Values estimated by a neural network for known or invented materials:

- Cs$_2$Fe$_3$SbO$_8$ (space group #186): ML-r²SCAN+U shear modulus G 36.9 GPa
- ordered CeOBr$_{0.5}$Cl$_{0.5}$ (space group #99): ML-r²SCAN+U valence-band hole effective mass 20.0 m_0
- Sm9Al3Cu2Ni2Rh9 (space group P31m), (0001) surface: ML-GGA-PBEsol workfunction 3.13 eV
- non-crystalline Ge$_{0.39}$Sb$_{0.27}$Te$_{0.34}$: ML-r²SCAN+D3 (remark: a learned potential made the glass) estimated E$_g$ excluding tail states 0.96 eV